| crystal | functional | remark | result |
|---|---|---|---|
| amorphous germanium-silicon-sulfur (20 at.% Ge, 3 at.% Si and 77 at.% S) | ML-r2SCAN+D3 | a learned potential made the glass | predicted band gap (tail states excluded) 2.48 eV |
| amorphous silicon-arsenic-tellurium-selenium (34 at.% Si, 3 at.% As, 43 at.% Te and 20 at.% Se) | ML-r2SCAN+D3 | a learned potential made the glass | predicted band gap (tail states excluded) 1.58 eV |
| amorphous Sb54Al36Ti10 oxide | ML-DFT-HSE06 | a learned potential made the glass | predicted bandgap energy with band tails included 3.91 eV |
| amorphous Al63Mg24Ta13 oxide | ML-DFT-HSE06 | a learned potential made the glass | predicted bandgap energy with band tails included 5.15 eV |